Surrogate-model predictions

We ran estimated r2SCAN+rVV10 on fcc Cu (100)/L12 NbRh3 (100) and found that its work per unit area to separate the interface into two free surfaces is 3.8 J m⁻².
When Pm-3m YB6(111) on Fm-3m Ag(111) is calculated with estimated r2SCAN+rVV10, the work per unit area to separate the interface into two free surfaces is 1.6 J m⁻².
We ran estimated r2SCAN+rVV10 on P63/mmc Pt2Si3(0001) on Fm-3m ZrN(100) and found that its work per unit area to separate the interface into two free surfaces is 2.4 J m⁻².
When tetragonal Sn (110)/rhombohedral Bi2Te2S (0001) is calculated with estimated r2SCAN+rVV10 (remark: this method failed a lab check: work of separation), the work per unit area to separate the interface into two free surfaces is 0.3 J m⁻².
We ran estimated r2SCAN+rVV10 on A15 Nb3Au (110)/cubic Ho2O3 (110) (remark: this method failed a lab check: work of separation) and found that its work per unit area to separate the interface into two free surfaces is 2.6 J m⁻².
When Ruddlesden-Popper Ca3Ti2O7 (100)/tetragonal Ba4Sb2O (001) is calculated with estimated r2SCAN+rVV10, the work per unit area to separate the interface into two free surfaces is 0.7 J m⁻².
When orthorhombic NiSi (011)/HfO2 (001) [Pbca] is calculated with estimated r2SCAN+rVV10 (remark: this method failed a lab check: work of separation), the work per unit area to separate the interface into two free surfaces is 1.5 J m⁻².
When trigonal HfTe2 (0001)/cubic ScS (100) is calculated with estimated r2SCAN+rVV10, the work per unit area to separate the interface into two free surfaces is 0.6 J m⁻².